Machine-learning estimates, not calculations

With ML-predicted HSE06, we obtain for the C_B-Na_i pair in BN (F-43m) (remark: shallow levels aren't counted) a transition level above valence band (-1/-2) of 5.77 eV.
With surrogate r2SCAN, we obtain for O hopping via vacancies in GaAs (F-43m) (zinc-blende, on As's site, paired with a vacancy of As, charge +2) a hopping barrier for long-range diffusion of 2.55 eV.
Calculations on the nearest-neighbour pair of the Cu interstitial and Cr at an interstitial site in silicon with surrogate HSE06 (remark: shallow levels aren't counted) yield a thermodynamic charge transition level (+1/0) from the valence band of 1.07 eV.
With estimated HSE06, we obtain for In substituting for Hf paired with Te substituting for O at nearest-neighbour distance in HfO2 (Pca21) a fixed-charge binding energy for In_Hf(+1) + Te_O(+6) → In_Hf–Te_O(+7) of 1.89 eV.
Calculations on the Cu_i-Cu_i complex in α-quartz SiO2 with ML-HSE06 yield a E_B (neutral) of 3.8 eV.
Calculations on a nearest-neighbor pair of Te on the O site and a Cu_Y substitution in bixbyite Y2O3 with ML-estimated HSE06 (remark: shallow levels aren't counted) yield a transition level above valence band (-1/-2) of 2.9 eV.
Calculations on interstitially diffusing Sn, q = +1 in ZnSe (F-43m) (zinc-blende) with ML-r2SCAN yield a kinetic barrier to long-range diffusion of 0.79 eV.
With ML-predicted HSE06, we obtain for a Fe_i interstitial beside a Si_O substitution in anatase TiO2 (I41/amd) a binding energy evaluated at mid-gap of -0.8 eV.
Calculations on the Y_In-O_i complex in bixbyite In2O3 (Ia-3) with ML-predicted HSE06 (remark: shallow levels aren't counted) yield a thermodynamic charge transition level (+1/0) from the valence band of 0.97 eV.
With ML-predicted HSE06, we obtain for W(i)^+2 in Sc2O3 (Ia-3) (bixbyite) a kinetic barrier to long-range diffusion of 2.42 eV.
With ML-predicted HSE06, we obtain for Ca at a site normally held by Ga adjacent to Te substituting for O in beta-Ga2O3 (C2/m) (remark: shallow levels aren't counted) an energy of the +3/+1 transition above the valence band top of 1.34 eV.
With ML-HSE06, we obtain for the complex formed by a vanadium interstitial and a Fe interstitial in CuAu-type GaInAs2 (an ordered alloy) a binding energy (positive if they attract) (between neutral defects) of 0.43 eV.
With ML-estimated HSE06, we obtain for Sc substituting for Si and the O-on-Si substitution side by side in 4H-SiC (remark: shallow levels aren't counted) a 0/-1 level, VBM-referenced of 1.66 eV.
Calculations on a nearest-neighbor pair of a C_i interstitial and C on the Ge site in germanium with ML-predicted HSE06 yield a binding energy for C_Ge(0) + C_i(-1) → C_Ge–C_i(-1) of 1.43 eV.
Calculations on an iron-for-lanthanum substitution paired with a vanadium interstitial in rhombohedral LaAlO$_{3}$ with ML-estimated HSE06 yield a pairing energy (> 0 is attractive) for ($\mathrm{Fe_{La}}$-$\mathrm{vanadium_{i}}$)$^{0}$ formed from $\mathrm{Fe_{La}}^{-1}$ + $\mathrm{vanadium_{i}}^{+1}$ of 1.92 eV.
Calculations on the complex formed by a W-for-B substitution and vanadium in an interstitial position in cubic AsB (F4̄3m) with ML-estimated HSE yield an E_bind (positive = bound) for W_B²⁺ + vanadiumᵢ⁺ -> (W_B-vanadiumᵢ)³⁺ of -0.37 eV.